A fitted model's guesses for real and hypothetical materials (not calculations):

| Formula | Symmetry | Theory | Result |
|---|---|---|---|
| monoclinic CuS4Y2 | P2_1/c | ML-DFT (r2SCAN) | electronic part of the relative permittivity (εel) 7.50 |
| Li2CaSn2SeS3 | P-1 | ML-DFT (r2SCAN) | electronic dielectric permittivity εel (r2SCAN meta-GGA) 7.35 |